Within ML-RPBE, the CeIrMn (101) surface [#62] is found to have an adsorption energy of OH calculated with the RPBE functional of -1.52 eV.
Within ML-RPBE, the AsCo (101) surface [#62] is found to have a RPBE ΔE_ads(*H) of -0.02 eV.
Within ML-RPBE, the (1-10) surface of MgNi4B4 [P-1] is found to have an adsorption energy of CO calculated with the RPBE functional of -1.20 eV.
the O4SnTa (100) surface [#109] was studied in ML-RPBE, where its adsorption energy of CO calculated with the RPBE functional equals -0.25 eV.
the CuNiSrTi2 (112) surface [#129] was studied in ML-RPBE, where its adsorption energy of CO calculated with the RPBE functional equals -2.23 eV.
the Bi3Pd5Sc2 (111) surface [#123] was studied in an ML model of the study of adsorption in HSE06+D4 (starting from r2SCAN's structures), where its sulfur adsorption energy E_ads at the HSE06-D4 level equals -1.67 eV.
the AuCu4Y5 (102) surface [#123] was studied in ML-BEEF-vdW, on RPBE's structures, where its H adsorption energy (BEEF-vdW) equals -0.66 eV.
Within an ML model of the study of adsorption in HSE06+D4 (starting from r2SCAN's structures), the (001) surface of Hf4Co3N7 [Immm] is found to have an adsorption energy E_ads of OH calculated using HSE06 with the D4 dispersion correction of -0.47 eV.
Within ML-DFT (r2SCAN), the Ni3V (111) surface [#221] is found to have a H2O adsorption energy (r2SCAN) of -0.74 eV.
the C2NTi3 (010) surface [#71] was studied in an ML model of the study of adsorption in HSE06+D4 (starting from r2SCAN's structures), where its sulfur adsorption energy E_ads at the HSE06-D4 level equals -1.11 eV.
Within ML-RPBE, the (100) surface of MnFeCoSi [Fm-3m] is found to have an adsorption energy of CH3 calculated with the RPBE functional of 0.38 eV.
Within ML-RPBE, the Fe9NbSc2 (01-12) surface [#166] is found to have an adsorption energy of CO calculated with the RPBE functional of -2.17 eV.